LaCoRuO₆ (space group I2₁2₁2₁, #24), neutral cobalt vacancy (V_{Co}), Co-rich; ML-r²SCAN+U; ΔEf 4.93 eV
BaSm₂S₄ (space group Pnma, #62), neutral samarium vacancy (V_{Sm}), Sm-rich; ML-r²SCAN+rVV10; ΔEf 9.56 eV